Surrogate-model predictions

Task: estimate the ML-estimated HSE06 result for a Ta–Ta defect pair (Ta$_\text{Zr}$–Ta$_\text{Zr}$) in monoclinic ZrO$_{2}$ in No. 14 (remark: shallow levels aren't counted).
Answer: ε(0/1-) − E$_{v}$ 5.19 eV

Q: What does ML-HSE06 give for a Li–H defect pair (Li$_\text{Hf}$–H$_\text{i}$) in orthorhombic HfO$_{2}$ in No. 29 (remark: shallow levels aren't counted)?
A: The ε(2+/1+) − E$_{v}$ is 0.5 eV.

Q: What does ML-estimated HSE06 give for a Sn–Li defect pair (Sn$_\text{Ga}$–Li$_\text{i}$) in wurtzite GaN?
A: The association energy (> 0 is attractive) for Sn$_\text{Ga}^{•}$ + Li$_\text{i}^{•}$ + 2 e⁻ → (Sn$_\text{Ga}$–Li$_\text{i}$)$^{×}$ is -0.13 eV.

Task: estimate the estimated HSE06 result for a F–O defect pair (F$_\text{C}$–O$_\text{Si}$) in 4H-SiC (remark: shallow levels aren't counted).
Answer: ε(2+/1+) − E$_{v}$ 1.2 eV

Task: estimate the ML-estimated HSE06 result for a Lu–Re defect pair (Lu$_\text{Ga}$–Re$_\text{Ga}$) in monoclinic Ga$_{2}$O$_{3}$.
Answer: association energy (> 0 is attractive) for Lu$_\text{Ga}^{×}$ + Re$_\text{Ga}^{••}$ → (Lu$_\text{Ga}$–Re$_\text{Ga}$)$^{••}$ 0.05 eV

Task: estimate the ML-HSE06 result for a Hf–Be defect pair (Hf$_\text{Al}$–Be$_\text{i}$) in alpha-Al$_{2}$O$_{3}$ in No. 167.
Answer: association energy (> 0 is attractive) for Hf$_\text{Al}^{•}$ + Be$_\text{i}^{••}$ → (Hf$_\text{Al}$–Be$_\text{i}$)$^{•••}$ -0.79 eV

Q: What does ML-predicted r²SCAN give for H diffusing interstitially in trigonal SiO$_{2}$ in No. 154 (α-quartz, 1- charge state)?
A: The migration barrier is 0.74 eV.

Q: What does surrogate HSE06 give for C on Si's site next to S on O's site in Si2N2O in Cmc21?
A: The association energy (> 0 is attractive) for E$_{F}$ at the VBM is 1.88 eV.